At the ML-r²SCAN level, orthorhombic Gd5Mg6 (Immm) shows a root mean square (RMS) electron velocity on the Fermi surface of 2.43 ×10⁵ m/s.
At the ML-r2SCAN+rVV10 level, NpU2Cu3BiSb2Se11 (C2/m) shows a root mean square (RMS) electron velocity on the Fermi surface of 1.77 ×10⁵ m/s.
According to ML-r²SCAN, orthorhombic MoV6AlMn6Ta6 (F222) has a root mean square (RMS) electron velocity on the Fermi surface of 2.28 ×10⁵ m/s.
At the ML-r²SCAN level, orthorhombic CuZrSc2 (Imm2) shows a root mean square (RMS) electron velocity on the Fermi surface of 2.90 ×10⁵ m/s.
At the ML-r²SCAN level, triclinic GaAu4Sb (P-1) shows a root mean square (RMS) electron velocity on the Fermi surface of 9.1 ×10⁵ m/s.
According to ML-r²SCAN, orthorhombic ZnNi6Ge (Pbca) has a root mean square (RMS) electron velocity on the Fermi surface of 2.48 ×10⁵ m/s.
At the ML-r²SCAN level, Gd10Ta6Nb6AlRh (P-62m) shows a root mean square (RMS) electron velocity on the Fermi surface of 2.10 ×10⁵ m/s.
At the ML-r²SCAN level, tetragonal Rh4ScB4 (P42/nmc) shows a root mean square (RMS) electron velocity on the Fermi surface of 3.47 ×10⁵ m/s.
At the ML-r²SCAN level, Sc2CoCuGa4 (Amm2) shows a root mean square (RMS) electron velocity on the Fermi surface of 4.05 ×10⁵ m/s.
At the ML-r2SCAN+rVV10 level, monoclinic CuGeSe3 (C2/m) shows a root mean square (RMS) electron velocity on the Fermi surface of 3.38 ×10⁵ m/s.
According to ML-r²SCAN, rhombohedral Al13Ca16 (R3m) has a root mean square (RMS) electron velocity on the Fermi surface of 2.23 ×10⁵ m/s.
According to ML-r²SCAN, orthorhombic Ca9V4As11Rh6 (Cmcm) has a root mean square (RMS) electron velocity on the Fermi surface of 2.52 ×10⁵ m/s.
According to ML-r²SCAN, cubic RuTi2Cr (Fm-3m) has a root mean square (RMS) electron velocity on the Fermi surface of 3.90 ×10⁵ m/s.
According to ML-r²SCAN, monoclinic Sn2Ni9Ta6Ba (P2/m) has a root mean square (RMS) electron velocity on the Fermi surface of 2.73 ×10⁵ m/s.
According to ML-r²SCAN, orthorhombic Y6ScZn7B2Rh (Amm2) has a root mean square (RMS) electron velocity on the Fermi surface of 2.92 ×10⁵ m/s.
According to ML-r²SCAN, LiAuSb (P63/mmc) has a root mean square (RMS) electron velocity on the Fermi surface of 8.9 ×10⁵ m/s.
According to ML-r²SCAN, tetragonal Pd2RhTa (P4mm) has a root mean square (RMS) electron velocity on the Fermi surface of 4.39 ×10⁵ m/s.
According to ML-r²SCAN, cubic NiMnBa (P213) has a root mean square (RMS) electron velocity on the Fermi surface of 2.24 ×10⁵ m/s.
At the ML-r²SCAN level, tetragonal Rh15MoFe3Ti4 (P4/mmm) shows a root mean square (RMS) electron velocity on the Fermi surface of 3.61 ×10⁵ m/s.
At the ML-r²SCAN level, monoclinic Pb2Ga5Sc16N3 (C2/m) shows a root mean square (RMS) electron velocity on the Fermi surface of 1.76 ×10⁵ m/s.
According to ML-r²SCAN, monoclinic Ga2NiSi2 (C2/m) has a root mean square (RMS) electron velocity on the Fermi surface of 8.0 ×10⁵ m/s.
At the ML-r²SCAN level, tetragonal Ir5GaSc2B2 (P4/mbm) shows a root mean square (RMS) electron velocity on the Fermi surface of 3.64 ×10⁵ m/s.
According to ML-r²SCAN, cubic Mo14VTa (Pm-3n) has a root mean square (RMS) electron velocity on the Fermi surface of 7.58 ×10⁵ m/s.
At the ML-r2SCAN+rVV10 level, Ca8NiAu2 (C2/m) shows a root mean square (RMS) electron velocity on the Fermi surface of 3.52 ×10⁵ m/s.